Rough figures, taken from calculations and perturbed at random

approximate HSE06 run on o-HfO2 (Pca21), Mg substituting for Hf next to Si in place of one Hf atom finished: stabilization energy of the pair in Mg_Hf(-2) + Si_Hf(0) → Mg_Hf–Si_Hf(-2) = 0.28 eV
approximate HSE06 run on cubic Sc2O3, substitutional Si on the Sc site next to a single O vacancy finished: Fermi-level-dependent binding energy at the conduction band's bottom = 1.65 eV
approximate HSE06 run on alpha-quartz SiO2 (P3221), As at a Si site next to a vacant Si site (remark: As_Si–v_Si(-3) may not be converged; the host may rearrange around v_Si(-2)) finished: binding energy (positive if they attract) (As_Si(-1) + v_Si(-2) → As_Si–v_Si(-3)) = 1.98 eV
approximate HSE06 run on 2H-AlN, complex of O occupying one N site and one Mg atom in place of a host Al atom at nearest-neighbour separation finished: binding energy for E_F pinned at the valence band's top = 0.55 eV
approximate HSE06 run on wurtzite GaN, P on the N site next to P at a N site finished: binding energy (positive if they attract) (P_N(+1) + P_N(+1) → P_N–P_N(+2)) = 1.88 eV
approximate HSE06 run on cubic GaAs, As_Ga-S_As pair finished: complex binding energy with E_F at the valence band's top = -0.32 eV
approximate HSE06 run on β-Ga2O3, nearest-neighbour pair of Ti on the Ga sublattice and the H interstitial finished: binding energy (positive if they attract) (Ti_Ga(0) + H_i(+1) → Ti_Ga–H_i(+1)) = -0.34 eV
approximate HSE06 run on Hf0.5Zr0.5O2 in hafnia's polar orthorhombic form, with Hf and Zr in alternate (001) planes, F occupying one O site paired with a single O vacancy at nearest-neighbour distance finished: fixed-charge binding energy (q = +1) = 0.03 eV
approximate HSE06 run on 4H-SiC (P63mc), Cl on C's site next to Si on C's site finished: reaction energy gain for Cl_C(+3) + Si_C(0) → Cl_C–Si_C(+3) = 0 eV